1. a-SiO2/a-HfO2 (oxide layer: 75% Ac + 25% Ti): ML-r2SCAN (remark: a learned potential made the glass; this method failed a lab check; the HfO2 is largely crystalline) change in threshold voltage -0.493 V
2. amorphous SiO2/HfO2 with an oxide layer of 75% Pm and 25% Dy: ML-r2SCAN (remark: a learned potential made the glass; this method failed a lab check; the HfO2 is largely crystalline) change in threshold voltage -0.515 V
3. amorphous SiO2/HfO2 with a mixed-oxide dipole layer (50% Mg, 50% Zr, 3.6×10¹⁴ cations/cm²): ML-r2SCAN (remark: a learned potential made the glass; this method failed a lab check; the HfO2 is largely crystalline) change in threshold voltage -0.186 V
4. amorphous SiO2/HfO2 with an oxide layer of 50% Po and 50% Ra: ML-r2SCAN (remark: a learned potential made the glass; this method failed a lab check; the HfO2 is largely crystalline) change in threshold voltage -1.317 V
5. amorphous SiO2/HfO2 with an oxide layer of 75% Pb and 25% Ag: ML-r2SCAN (remark: a learned potential made the glass; this method failed a lab check; the HfO2 is largely crystalline) change in threshold voltage -0.926 V
6. amorphous SiO2/HfO2 with a mixed-oxide dipole layer (50% Mg, 50% Yb, 3.6×10¹⁴ cations/cm²): ML-r2SCAN (remark: a learned potential made the glass; this method failed a lab check; the HfO2 is largely crystalline) change in threshold voltage -0.306 V
7. a-SiO2/a-HfO2 (oxide layer: 75% Lu + 25% Ca): ML-r2SCAN (remark: a learned potential made the glass; this method failed a lab check; the HfO2 is largely crystalline) change in threshold voltage -0.420 V
8. a-SiO2/a-HfO2 (oxide layer: 75% Yb + 25% Pm): ML-r2SCAN (remark: a learned potential made the glass; this method failed a lab check; the HfO2 is largely crystalline) change in threshold voltage -0.340 V
9. amorphous SiO2/HfO2 with an oxide layer of 75% Pm and 25% Ra: ML-r2SCAN (remark: a learned potential made the glass; this method failed a lab check; the HfO2 is largely crystalline) change in threshold voltage -0.734 V
10. amorphous SiO2/HfO2 with an oxide layer of 75% Gd and 25% Mo: ML-r2SCAN (remark: a learned potential made the glass; this method failed a lab check; the HfO2 is largely crystalline) change in threshold voltage -0.335 V
11. amorphous SiO2/HfO2 with an oxide layer of 50% Ca and 50% Pb: ML-r2SCAN (remark: a learned potential made the glass; this method failed a lab check; the HfO2 is largely crystalline) change in threshold voltage -0.888 V
12. a-SiO2/a-HfO2 (oxide layer: 75% Ba + 25% Te): ML-r2SCAN (remark: a learned potential made the glass; this method failed a lab check; the HfO2 is largely crystalline) change in threshold voltage -1.191 V
13. a-SiO2/a-HfO2 (oxide layer: 75% La + 25% Na): ML-r2SCAN (remark: a learned potential made the glass; this method failed a lab check; the HfO2 is largely crystalline) change in threshold voltage -0.969 V
14. a-SiO2/a-HfO2 (oxide layer: 75% Lu + 25% Eu): ML-r2SCAN (remark: a learned potential made the glass; this method failed a lab check; the HfO2 is largely crystalline) change in threshold voltage -0.302 V
15. a-SiO2/a-HfO2 (oxide layer: 75% Cs + 25% In): ML-r2SCAN (remark: a learned potential made the glass; this method failed a lab check; the HfO2 is largely crystalline) change in threshold voltage -1.819 V
16. a-SiO2/a-HfO2 (oxide layer: 75% Na + 25% Ag): ML-r2SCAN (remark: a learned potential made the glass; this method failed a lab check; the HfO2 is largely crystalline) change in threshold voltage -1.539 V
17. amorphous SiO2/HfO2 with an oxide layer of 75% V and 25% Sn: ML-r2SCAN (remark: a learned potential made the glass; this method failed a lab check; the HfO2 is largely crystalline) change in threshold voltage -0.178 V
18. amorphous SiO2/HfO2 with an oxide layer of 50% Nb and 50% Rb, at 3.6×10¹⁴ cations/cm²: ML-r2SCAN (remark: a learned potential made the glass; this method failed a lab check; the HfO2 is largely crystalline) change in threshold voltage -1.202 V
19. amorphous SiO2/HfO2 with a dipole layer of U oxide: ML-r2SCAN (remark: a learned potential made the glass; this method failed a lab check; the HfO2 is largely crystalline) change in threshold voltage -0.257 V
20. a-SiO2/a-HfO2 (oxide layer: 75% Ge + 25% V): ML-r2SCAN (remark: a learned potential made the glass; this method failed a lab check; the HfO2 is largely crystalline) change in threshold voltage -0.131 V
21. a-SiO2/a-HfO2 (oxide layer: 75% Ga + 25% B): ML-r2SCAN (remark: a learned potential made the glass; this method failed a lab check; the HfO2 is largely crystalline) change in threshold voltage 0.097 V
22. a-SiO2/a-HfO2 (oxide layer: 50% Ac + 50% Ge): ML-r2SCAN (remark: a learned potential made the glass; this method failed a lab check; the HfO2 is largely crystalline) change in threshold voltage -0.412 V
23. amorphous SiO2/HfO2 with an oxide layer of 75% Lu and 25% Mo: ML-r2SCAN (remark: a learned potential made the glass; this method failed a lab check; the HfO2 is largely crystalline) change in threshold voltage -0.153 V
24. a-SiO2/a-HfO2 (oxide layer: 50% Dy + 50% U): ML-r2SCAN (remark: a learned potential made the glass; this method failed a lab check; the HfO2 is largely crystalline) change in threshold voltage -0.189 V
25. a-SiO2/a-HfO2 (Sn oxide layer, 10.9×10¹⁴ cations cm⁻²): ML-r2SCAN (remark: a learned potential made the glass; this method failed a lab check; the HfO2 is largely crystalline) change in threshold voltage -0.016 V
26. a-SiO2/a-HfO2 (oxide layer: 50% Ge + 50% Nb): ML-r2SCAN (remark: a learned potential made the glass; this method failed a lab check; the HfO2 is largely crystalline) change in threshold voltage -0.155 V
27. amorphous SiO2/HfO2 with an oxide layer of 50% P and 50% Th: ML-r2SCAN (remark: a learned potential made the glass; this method failed a lab check; the HfO2 is largely crystalline) change in threshold voltage -0.425 V
28. a-SiO2/a-HfO2 (oxide layer: 75% Bi + 25% C): ML-r2SCAN (remark: a learned potential made the glass; this method failed a lab check; the HfO2 is largely crystalline) change in threshold voltage -0.735 V
29. amorphous SiO2/HfO2 with an oxide layer of 75% Tb and 25% La: ML-r2SCAN (remark: a learned potential made the glass; this method failed a lab check; the HfO2 is largely crystalline) change in threshold voltage -0.477 V
30. a-SiO2/a-HfO2 (oxide layer: 75% Pa + 25% In): ML-r2SCAN (remark: a learned potential made the glass; this method failed a lab check; the HfO2 is largely crystalline) change in threshold voltage -0.175 V
31. amorphous SiO2/HfO2 with an oxide layer of 75% La and 25% Ti: ML-r2SCAN (remark: a learned potential made the glass; this method failed a lab check; the HfO2 is largely crystalline) change in threshold voltage -0.496 V
32. a-SiO2/a-HfO2 (oxide layer: 75% Rb + 25% Sc): ML-r2SCAN (remark: a learned potential made the glass; this method failed a lab check; the HfO2 is largely crystalline) change in threshold voltage -1.669 V